Values estimated by a neural network for real and hypothetical materials (not first-principles results)

Compound; Theory; Remark; Interlayer separation energy [J/m^2]
stack of two Au₂Se₃O₁₀ monolayers; ML-r2SCAN+rVV10; this method failed a lab check; 0.396
stack of two SnAsHO₃ monolayers; ML-r2SCAN+rVV10; this method failed a lab check; 0.329
stack of two GeH monolayers; ML-r2SCAN+rVV10; this method failed a lab check; 0.219
BL MgF₂ (SG #164); ML-r2SCAN+rVV10; this method failed a lab check; 0.313
stack of two FeBr₂ monolayers; ML-r2SCAN+rVV10; this method failed a lab check; 0.214
stack of two ZnS monolayers; ML-r2SCAN+rVV10; this method failed a lab check; 0.356
stack of two VBr₂ monolayers; ML-r2SCAN+rVV10; this method failed a lab check; 0.205
stack of two AlSe monolayers; ML-r2SCAN+rVV10; this method failed a lab check; 0.224
bilayer SI; ML-r2SCAN+rVV10; this method failed a lab check; 0.226
stack of two Ta₂Pd₃Te₅ monolayers; ML-r2SCAN+rVV10; this method failed a lab check; 0.355
bilayer HgSb2S4; ML-r2SCAN+rVV10; this method failed a lab check; 0.429
bilayer WSiTe3; ML-r2SCAN+rVV10; this method failed a lab check; 0.313
BL LaSe₂Br₂ (SG #12); ML-r2SCAN+rVV10; this method failed a lab check; 0.223
stack of two Mg₂PTe₂ monolayers; ML-r2SCAN+rVV10; this method failed a lab check; 0.275
stack of two Nb₃SeCl₇ monolayers; ML-r2SCAN+rVV10; this method failed a lab check; 0.240
bilayer MgMoSO6; ML-r2SCAN+rVV10; this method failed a lab check; 0.429